Estimated by a model fitted to DFT

ML-predicted HSE06 predicts that a hydrogen atom at an interstitial site beside tin on the aluminum site in θ-Al2O3 has a binding energy at E_F = the conduction band's bottom of -0.05 eV. ML-estimated HSE06 predicts that Mo on Hf's site next to W on Hf's site in polar orthorhombic HfO2 has a binding energy associated with Mo_Hf(-1) + W_Hf(-3) → Mo_Hf–W_Hf(-4) of 0.25 eV.